Properties predicted by machine learning for real and hypothetical materials (not calculations):

We ran ML-r2SCAN with HSE06 band edges on a film of IrSn on InGaAs2(001) (remark: this method failed a lab check) and found that its n-type Schottky barrier is -0.01 eV.
We ran ML-r2SCAN with HSE06 band edges on a film of NbAl3 on ZnTe(001) (remark: this method failed a lab check) and found that its n-type Schottky barrier is 1.01 eV.
When Ti2AlC on CdZnTe2(110) is calculated with ML-r2SCAN with HSE06 band edges (remark: this method failed a lab check), the n-type Schottky barrier is 0.38 eV.
When a film of Y3Ge5 on AlGaN2(10-10) is calculated with ML-r2SCAN with HSE06 band edges (remark: this method failed a lab check), the n-type Schottky barrier is 1.79 eV.